Surrogate-model predictions

Crystal, Functional, Remark, Ideal work of separation (W_sep) [J/m2]
cubic iridium(110) on an orthorhombic V6Si5(010) substrate, ML-predicted r2SCAN+rVV10, -, 5.55
cubic yttrium phosphide (100) on an orthorhombic barium metaniobate (001) substrate, ML-predicted r2SCAN+rVV10, this method failed a lab check: work of separation, 1.22